Provenance: each value below was estimated by a machine-learned model emulating the named method, and none was calculated or measured. Some random noise has been added.

The short answer is that the surrogate r²SCAN relaxed work of separation for the Cu(001)/TiN(001) boundary decorated with Cr at 0.62 monolayer coverage (remark: not checked against measurements) is 2.34 J/m^2.
Our surrogate r²SCAN estimate of the relaxed film-substrate work of separation for an interface holding Zr at 6.1 atoms per nm² between Al(001) and corundum-structured Al2O3(0001) (remark: not checked against measurements) is 1.9 J/m^2.
We consider O-terminated PtCoO2(0001) coated with Pd(001), with S at a coverage of 2/3 ML at the boundary (remark: this method has passed no lab check, and failed one on pairs that react), for which the surrogate r2SCAN+rVV10 relaxed interfacial work of separation is about 0.82 J/m^2.
The surrogate r2SCAN+rVV10 functional places the relaxed separation work (lower of the values for leaving the impurity on the film or on the substrate) for the Na(110)/SnO(001) stack with B at 1.44 monolayer coverage between the layers (remark: this method failed a lab check: a work of adhesion's change between two substrates) at about 0.5 J/m^2.
Our surrogate r2SCAN+rVV10 estimate of the relaxed separation work for an interface holding 0.50 ML of H between RuAl(110) and Re-terminated ReB2(0001) (remark: this method has passed no lab check, and failed one on pairs that react) is about 3.7 J/m^2.
For a layer of Cr(110) on a substrate of tungsten carbide-structured TaN(10-10) with P at a dose of 6.6e14 cm^-2 sandwiched between them (remark: this method has passed no lab check, and failed one on pairs that react), the surrogate r2SCAN+rVV10 relaxed separation work is about 0.7 J/m^2.
Checked the surrogate r²SCAN relaxed separation work for the Ga(010)-on-AlF3(10-10) interface carrying a sheet density of 5.8e14 C atoms per cm² (remark: not checked against measurements) and got 0.14 J/m^2.
Next is V-terminated VB2(0001) covered first with 1.1e15 atoms/cm² of F and then with Al(111) (remark: this method has passed no lab check, and failed one on pairs that react), where surrogate r2SCAN+rVV10 puts the separation energy per unit area (after relaxation, impurity kept on the side that minimizes the energy) at 0.6 J/m^2.
The surrogate r²SCAN value of the work of adhesion (energy per area to part the interface into relaxed surfaces, leaving the impurity where the energy is lower) for Au(111) bonded to Nb-terminated NbB2(0001) with 10.0 Cr atoms per square nanometre in between (remark: not checked against measurements) is 3.3 J/m^2.
The surrogate r²SCAN value of the separation energy per unit area (after relaxation, impurity kept on the side that minimizes the energy) for In(101) bonded to ScB2(10-11) with a sheet density of 2.4e14 Si atoms per cm² in between (remark: not checked against measurements) is 1.1 J/m^2.
Entry for NiAl(110) on BeAl2O4(100) with 1.0e15 Cr atoms per square centimetre between them (remark: this method failed a lab check: a work of adhesion's change between two substrates): surrogate r2SCAN+rVV10 work of separation (relaxed separated slabs minus the joined interface, per unit area, with the impurity on its preferred side) = about 2.1 J/m^2.
The surrogate r²SCAN prediction for the relaxed separation work (lower of the values for leaving the impurity on the film or on the substrate) of the Mo(110)/quartz-structured SiO2(0001) interface after the addition of 8.5e14 atoms/cm² of Cr (remark: not checked against measurements) is 0.4 J/m^2.
System: an interface holding Cl at 2.0 atoms per nm² between Cu3Au(111) and Al-terminated Ti2AlN(0001) (remark: not checked against measurements); functional: surrogate r²SCAN; work of separation after relaxation: about 1.5 J/m^2.
The short answer is that the surrogate r²SCAN work of separation for the TiN(001)/Si2N2O(110) boundary decorated with 4.0e14 O atoms per square centimetre (remark: not checked against measurements) is 1.3 J/m^2.
The surrogate r2SCAN+rVV10 film-substrate work of separation (including relaxation, with the impurity remaining on the surface where it is more stable) for the Ta(110)/corundum-structured Al2O3(11-20) junction incorporating Cl at 9.8 atoms per nm² (remark: this method failed a lab check: a work of adhesion's change between two substrates) is 0.51 J/m^2.
Based on surrogate r²SCAN, the relaxed adhesion energy (work per area to split the interface, minimized over which surface keeps the impurity) for the TiN(001)/LaPO4(010) boundary decorated with C at 8.1 atoms per nm² (remark: not checked against measurements) is estimated at 0.1 J/m^2.
For reference, the surrogate r²SCAN work of adhesion (energy per area to part the interface into relaxed surfaces, leaving the impurity where the energy is lower) for Be(0001) on MgF2(101) with Si at a coverage of 0.08 ML between them (remark: not checked against measurements) is 0.26 J/m^2.
